Estimated by a model fitted to DFT

formula, symmetry, case, theory, remark, result
monoclinic HfO2, P21/c, Se_O–H_i complex, ML-estimated HSE06, -, binding energy of the complex (isolated defects minus complex) for Se_O^{+6} + H_i^{+1} ⇌ (Se_O–H_i)^{+7} -1.01 eV
zinc-blende SiC, -, Mg_C–O_Si complex, estimated HSE06, shallow levels aren't counted, (+1/+2) CTL above the VBM 0.42 eV